# ML estimates for known or invented materials (not first-principles results)

Crystal & Space group & Case & Method & Remark & Result \\
\hline
Mn₁₃Ge₂I₂₄ & P3̄1c, no. 163 & - & ML-r2SCAN+U+rVV10 & - & mh 1.6 m_e \\
amorphous Si₀.₆₄La₀.₂₂Ta₀.₁₄O₁.₃₅₄N₀.₄₀₄ & - & - & an ML model of a learned potential & - & dens. 4.3 g cm⁻³ \\
amorphous ZrO₁.₀₄₂N₀.₆₃₉ & - & - & ML-r2SCAN with HSE06's shift & a learned potential made the glass; this method failed a lab check & estimated Eg (Tauc) 3.2 eV \\
amorphous (SiO₂)₀.₅₁₁(MgO)₀.₃₅₂(Al₂O₃)₀.₁₃₆ & - & - & ML-HSE06 & a learned potential made the glass & estimated E_gap (incl. tail states) 5.4 eV \\
NbRh/BP(001) interface & - & - & ML-r²SCAN & - & interfacial energy 1.0 J/m^2 \\
Ir(110)–ML HfSe₂ interface & - & - & ML-r2SCAN+rVV10 & - & energy per unit area to separate the interface into unrelaxed slabs 1.6 J/m^2 \\
Al0.6875Ga0.3125Sb/In0.875Ga0.125P on InP(001) & - & - & ML-HSE06 with spin–orbit coupling & this method failed a lab check & valence-band offset (first layer minus the second layer) 1.0 eV \\
Ta₃Mo₂ & R3̄m, no. 166 & - & ML-r²SCAN & - & estimated band gap Eg 0.0 eV \\
Ag₂TiF₇ & P1̄, no. 2 & titanium self-interstitial & ML-HSE06 & further charges may be stable & acceptor ionization energy (0/-1) 2.0 eV \\
amorphous W₄₈Ir₁₉B₃₃ (at.%) & - & - & ML-r²SCAN & a learned potential made the glass & dens. 16.5 g cm⁻³ \\
R3̄m RbLuSe₂(0001) on top of R3̄m SnSb₂Te₄(0001) & - & - & ML-r2SCAN+rVV10 with HSE06 band edges & - & valence-band offset (film minus the substrate) 0.4 eV \\
NbCr2 on GaN(0001) & - & - & ML-r2SCAN with HSE06 band edges & this method failed a lab check & Schottky barrier height for electrons 0.6 eV \\